Neither calculated nor measured, every value below is a machine-learned model's estimate of what the named method would find. Some random noise has been added.

Question: For Br on Si's site next to interstitial H in diamond cubic Si (Fd-3m), what is the complex binding energy for neutral defects (energy released on pairing) in ML-predicted hybrid DFT (HSE06)? Answer: 2.1 eV.
For the Ag(111)/Ta-ended TaN(10-11) (tungsten carbide structure) stack with 2.7 fluorine atoms per square nanometre between the layers (remark: not checked against measurements), we find the ML-predicted DFT (r2SCAN) relaxed separation work to be 1.10 J/m^2.
For the interstitial-to-cluster binding energy of the P4V complex in Si after capturing one chromium atom in an interstitial position (remark: all defects neutral), ML-predicted hybrid DFT (HSE06) yields 2.4 eV.
With exchange and correlation described by ML-predicted hybrid DFT (HSE06), the interstitial-to-cluster binding energy for the aluminum interstitial attached to a vacant site bordered by four Be in substitutional positions in diamond-cubic Ge (Fd-3m) (remark: all defects neutral) is about 2.9 eV.
This section concerns Pt(111) on MgAl2O4(001) (spinel type) with a sheet density of 8.4e14 chlorine atoms per cm² trapped beneath the film (remark: this method failed a lab check: a work of adhesion's change between two substrates), whose relaxed interfacial work of separation in ML-predicted r2SCAN+rVV10 is 0.5 J/m^2.
Density functional theory with ML-predicted hybrid DFT (HSE06) puts the binding energy (positive if they attract) (between neutral defects) for a F–Mn defect pair (F_C–Mn_Si) in zinc-blende SiC at 2.1 eV.
We consider the Bi_Si substitutional defect at the boundary between Si(001) and a film of TiPt3 (remark: an idealized interface), for which the ML-predicted DFT (r2SCAN) dopant segregation energy (positive if the dopant prefers the semiconductor interior to every interface site) is -0.6 eV.
